Properties predicted by machine learning for materials that may not exist

When Y-doped Cu at 650 K is calculated with ML-r2SCAN, the grain-boundary segregation free energy ΔG_seg is -1.43 eV.